Estimated by a model fitted to DFT

monoclinic ZrO2, germanium-chlorine pair (Ge_Zr–Cl_i)
functional: ML-estimated HSE06
complex binding energy (positive means attraction) for Ge_Zr (q = 0) + Cl_i (q = 0) -> (Ge_Zr–Cl_i) (q = 0): 0.75 eV

c-BN, calcium-niobium pair (Ca_B–Nb_B)
functional: surrogate HSE06
complex binding energy (positive means attraction) for Ca_B (q = 0) + Nb_B (q = +2) -> (Ca_B–Nb_B) (q = +2): 1.04 eV